Task: estimate the ML-r2SCAN result for Ti alloyed with Y (T = 600 K).
Answer: grain-boundary segregation free energy ΔG_seg -0.26 eV

Task: estimate the ML-r2SCAN result for Cu alloyed with Fe (T = 600 K).
Answer: grain-boundary segregation free energy ΔG_seg -0.15 eV

Q: What does ML-r2SCAN give for F in Cu at 400 K?
A: The grain-boundary segregation free energy ΔG_seg is -1.01 eV.

Q: What does ML-r2SCAN give for Ag alloyed with Hf (T = 600 K)?
A: The grain-boundary segregation free energy ΔG_seg is -0.09 eV.

Q: What does ML-r2SCAN give for Ta alloyed with B (T = 750 K)?
A: The grain-boundary segregation free energy ΔG_seg is -2.58 eV.

Task: estimate the ML-r2SCAN result for Al alloyed with Tl (T = 700 K).
Answer: grain-boundary segregation free energy ΔG_seg -0.75 eV

Q: What does ML-r2SCAN give for Mn in Co at 650 K?
A: The grain-boundary segregation free energy ΔG_seg is -0.25 eV.

Task: estimate the ML-r2SCAN result for Al alloyed with N (T = 900 K).
Answer: grain-boundary segregation free energy ΔG_seg -0.31 eV

Task: estimate the ML-r2SCAN result for Al alloyed with Au (T = 450 K).
Answer: grain-boundary segregation free energy ΔG_seg -0.46 eV

Task: estimate the ML-r2SCAN result for Ir alloyed with As (T = 550 K).
Answer: grain-boundary segregation free energy ΔG_seg -1.14 eV

Task: estimate the ML-r2SCAN result for As in Al at 750 K.
Answer: grain-boundary segregation free energy ΔG_seg -0.47 eV

Task: estimate the ML-r2SCAN result for Ti alloyed with In (T = 400 K).
Answer: grain-boundary segregation free energy ΔG_seg -0.24 eV